Properties predicted by machine learning for possibly hypothetical materials (not calculations).

Crystal, Symmetry, System, Functional, Remark, Result
single-layer SnS₂ on an Y(0001) electrode, -, -, ML-r2SCAN+rVV10 with HSE06 band edges, this method failed a lab check, n-type barrier height 0.74 eV
film of CuZn(110) on scheelite-type LiYF₄(112), -, -, ML-r2SCAN+rVV10 with HSE06 band edges, -, n-type barrier height 4.12 eV
Al0.125Ga0.875As0.375P0.625/GaAs0.8125Sb0.1875 on GaAs(001), -, -, ML-HSE06 + SOC, this method failed a lab check, barrier height for electrons going from Al₀.₁₂₅Ga₀.₈₇₅As₀.₃₇₅P₀.₆₂₅ to GaAs₀.₈₁₂₅Sb₀.₁₈₇₅ -0.20 eV
V2CrSi, P42/mmc, "V migration by the vacancy mechanism, path: the easiest", ML-r2SCAN on a learned potential's paths, -, migration energy ΔEm 0.99 eV